trigonal NiV$_5$Ru$_{18}$O$_{36}$ [P3, trigonal]
functional: ML-r²SCAN+U
bulk modulus: 235 GPa

orthorhombic AcOsH$_5$ [Cmcm, orthorhombic]
functional: ML-HSE06
predicted band gap: 2.44 eV

rhombohedral HfTi$_2$Cr$_6$Mo(10-17) [R-3m, rhombohedral]
functional: ML-r2SCAN
work function: 3.84 eV

cubic Mg$_2$Ge(110) with a bcc Nb(110) overlayer
functional: ML-r²SCAN+rVV10 with HSE06 band edges
remark: this method failed a lab check
electron barrier: 0.01 eV

orthorhombic Ni$_2$SnO$_4$ [Cmmm, orthorhombic], $\mathrm{N_{O}}$, in the growth that favours it most
functional: ML-r²SCAN with HSE06 band edges
remark: further charges may be stable
formation energy with Fermi level in mid gap: 3.01 eV

monoclinic K$_3$LiSiO$_4$ [P2$_1$/c, monoclinic]
functional: ML-G0W0 with spin-orbit coupling
predicted band gap: 7.02 eV

tetragonal CH$_2$ON$_4$ [P4$_1$2$_1$2, tetragonal]
functional: ML-r²SCAN+rVV10
formation energy: -0.09 eV per atom

two-layer SnP$_2$S$_6$
functional: ML-r²SCAN+rVV10
remark: this method failed a lab check
work of separation: 0.245 J/m²

Ru(0001) on NiSi2(111) (fluorite structure)
functional: ML-r²SCAN+rVV10
remark: this method failed a lab check
work of separation: 4.06 J/m²

orthorhombic TiSi$_2$Ta$_2$ [Cmcm, orthorhombic]
functional: ML-r2SCAN
formation energy: -0.69 eV per atom

La0.5Y0.5ScO3/PbSnO3 on PbSn0.5Ti0.5O3(001)
functional: an ML model of a dielectric-dependent hybrid with spin–orbit coupling
remark: this method failed a lab check
hole barrier from the first layer into the second: -0.57 eV

Nb$_2$CS$_2$/MoSSe monolayer (S side down) junction
functional: ML-r²SCAN+rVV10 with HSE06 band edges
remark: this method failed a lab check
electron barrier: 1.20 eV